amorphous Si<sub>25</sub>Ge<sub>32</sub>Sb<sub>12</sub>Te<sub>31</sub>
functional: ML-r2SCAN+rVV10
remark: a learned potential made the glass
formation energy: 0.11 eV atom⁻¹

amorphous In<sub>12</sub>Se<sub>47</sub>Ge<sub>41</sub>
functional: ML-r2SCAN+rVV10
remark: a learned potential made the glass
formation energy: -0.21 eV atom⁻¹

amorphous 68.4SiO<sub>2</sub>-25.7Al<sub>2</sub>O<sub>3</sub>-5.9Y<sub>2</sub>O<sub>3</sub> (mol%)
functional: ML-r2SCAN+rVV10
remark: a learned potential made the glass
formation energy: -3.12 eV atom⁻¹

amorphous Si77N15O8 at 2.383 g/cm³
functional: ML-r2SCAN+rVV10
remark: a learned potential made the glass
formation energy: -0.37 eV atom⁻¹

amorphous Y<sub>34</sub>B<sub>45</sub>P<sub>21</sub>
functional: ML-r2SCAN meta-GGA
remark: a learned potential made the glass
formation energy: -0.71 eV atom⁻¹

amorphous 88.3HfO<sub>2</sub>-11.7Ta<sub>2</sub>O<sub>5</sub> (mol%)
functional: ML-r2SCAN+rVV10
remark: a learned potential made the glass
formation energy: -3.58 eV atom⁻¹

amorphous La58Si24B18 oxide
functional: ML-r2SCAN+rVV10
remark: a learned potential made the glass
formation energy: -3.43 eV atom⁻¹

amorphous La<sub>42</sub>B<sub>48</sub>H<sub>10</sub> (mass density 2.552 g cm⁻³)
functional: ML-r2SCAN+rVV10
remark: a learned potential made the glass
formation energy: -0.17 eV atom⁻¹

amorphous Hf47B28C15H10 at 2.402 g/cm³
functional: ML-r2SCAN+rVV10
remark: a learned potential made the glass
formation energy: -0.41 eV atom⁻¹

amorphous Fe<sub>65</sub>Al<sub>22</sub>Ti<sub>13</sub>
functional: ML-r2SCAN meta-GGA
remark: a learned potential made the glass
formation energy: -0.05 eV atom⁻¹

amorphous 70.5SnO<sub>2</sub>-24.2WO<sub>3</sub>-5.3In<sub>2</sub>O<sub>3</sub> (mol%)
functional: ML-r2SCAN+rVV10
remark: a learned potential made the glass
formation energy: -1.86 eV atom⁻¹

amorphous 45.8ZnO-34.6MgO-11.7Ga<sub>2</sub>O<sub>3</sub>-7.8SnO<sub>2</sub> (mol%)
functional: ML-r2SCAN+rVV10
remark: a learned potential made the glass
formation energy: -2.05 eV atom⁻¹